Source of all values: a machine-learned model estimating the named method's output, not calculations or measurements. Some random noise has been added.

We consider interstitial H held at the vacancy-centred Ga3V cluster in silicon, for which the ML-estimated HSE06 trap binding energy (last interstitial only, all species neutral, positive if trapped) is 2.5 eV.
Based on ML-estimated HSE06, the binding energy (neutral pair relative to its separate neutral parts, positive if bound) for the nearest-neighbour pair of a single O adatom and As substituting for Se in monolayer WSe2 is estimated at about 0.6 eV.
At the ML-estimated HSE06 level, the pair stabilization energy (energy saved by combining two neutral defects into a neutral complex) for the first-neighbour pair formed by the Mg_Si substitutional defect and Zn on the Si sublattice in silicon is 0.9 eV.
Evaluating the segregation energy (negative when the best interface site is more stable than a site inside the semiconductor) for a single Al interstitial sitting between the amorphous Hf0.6Mg0.4O1.6 film and the Si(001) surface (remark: an idealized interface; a learned potential made the glass) with ML-estimated r2SCAN gives -1.66 eV.
The ML-estimated HSE06 value of the pair binding strength (energy by which the neutral pair lies below its separate neutral constituents) for the N_O substitutional defect immediately neighbouring Ca occupying one Ti site in TiO2 (P42/mnm) is 0.4 eV.
For reference, the ML-estimated r2SCAN relaxed work of separation (impurity left on the energetically preferred surface) for La(111) bonded to B-ended ZrB2(0001) (aluminium diboride structure) with 5.1 atoms/nm² of S in between (remark: not checked against measurements) is about 3.2 J/m².
